Learned estimates of DFT results for materials that may not exist (not first-principles results):

With ML-r2SCAN with HSE06 band edges, we obtain for interstitial O in N2PdZrO6 (C2) (growth conditions giving the lowest defect formation energy) (remark: further charges may be stable) a formation energy with Fermi level in mid gap of 1.5 eV.
With ML-DFT (r2SCAN), we obtain for the (101) surface plane of Ti7WSnO (C2221) a surface energy of 2.0 J/m2.
Calculations on Ti0.55Si0.45O1.63N0.24 glass with an ML model of a learned potential yield a density of 3.3 g/cm³.
With ML-r2SCAN+rVV10, we obtain for ZnO–Al2O3–MgO–GeO2 glass (42.2 mol% ZnO, 20.5 mol% Al2O3, 30.1 mol% MgO, 7.2 mol% GeO2) (remark: a learned potential made the glass) a Young's modulus of 111 GPa.
With ML-RPBE, we obtain for the (110) surface of LaYCu2S3 (P4/mbm) an adsorption energy of Cl by RPBE of -1.9 eV.
Calculations on a F atom occupying a Te lattice site in CdSiTe3 (C2/m) with ML-r2SCAN with HSE06 band edges (remark: further charges may be stable) yield a transition level above valence band (+1/0) of 1.1 eV.
Calculations on Fm-3m Au(110) on I4/mmm Dy2O2Te(103) with ML-r2SCAN+rVV10 (remark: this method failed a lab check) yield a work of separation of 1.3 J/m².
Calculations on a Zr/BeTe (110) stack with ML-DFT (r2SCAN) yield an interface energy of -0.2 J/m².
Calculations on Cs3Ho3Ag2S9 (P63/mmc) with ML-r2SCAN+rVV10 yield a shear modulus of 19 GPa.
Calculations on Cd6Zn(SH)S6Cl (Cm) with ML-r2SCAN+rVV10 yield a shear modulus of 13 GPa.
With ML-r2SCAN+rVV10, we obtain for Y4Tl6InBiO12 (C2/m) a mean electron effective mass of 0.4 m_e.
Calculations on Rb6OSe2 (Cmce) with ML-GW (G₀W₀@r2SCAN) yield an estimated band gap of 2.9 eV.
With ML-DFT (r2SCAN), we obtain for the (100) surface plane of Ag2ZnGeSe2S2 (Fmm2) (from the bulk band edges) an ionization energy of 5.7 eV.
With ML-DFT (r2SCAN), we obtain for (Po,Sc)O_x-inserted amorphous SiO2/HfO2 (inserted cations: 75% Po, 25% Sc) (remark: a learned potential made the glass; this method failed a lab check; the HfO2 is largely crystalline) a threshold shift of -0.78 V.
Calculations on rhodium in cobalt at 600 K with ML-DFT (r2SCAN) yield a free energy of segregation to grain boundaries of -0.2 eV.
Calculations on Ge45As18Te25Se12 glass (at.%) with ML-DFT (r2SCAN) (remark: a learned potential made the glass) yield a static dielectric constant of 24.